Estimates, from a fitted model

For each compound: ML-estimated static dielectric constant; ML-estimated total thermal conductivity [W/(m K)]; ML-estimated volume modulus [GPa]; ML-estimated fundamental band gap [eV]
MgSeMoO6: 10.8 2.04 51 3.82
Tl3IrB10HO19: 7.7 1.99 42.2 2.75
Sr2Ti7O16: 44.4 1.81 147 3.17
Cd3Cr2Ge3O12: 11.2 3.26 167 2.88
EuNb2O6: 33.1 2.43 139 2.25
Cs6SeI4: 6.5 0.55 12.3 3.92
Ba4TaYRu2O12: 25.9 1.53 138 1.03
BaSr4Ta4S15 [P-3m1]: 37.4 0.69 52 1.67
PrFe3(BSe3)4: 12.8 1.83 52 1.05
Li2GeSi3O9: 6.4 3.67 92 7.01
NaBaPO4: 10.4 1.83 65 7.06
Pr3BrO4: 15.8 2.89 85 4.26
Ba2DyNbCe0.0171La0.0009O6.04: 41.1 2.71 146 3.77
WSe1.92Te0.08: 12.7 20.7 52 1.54
NiZrNb2O8: 24.0 2.21 179 2.91
Dy3Ta5Ti3PdS24: 39.1 1.56 56 0.58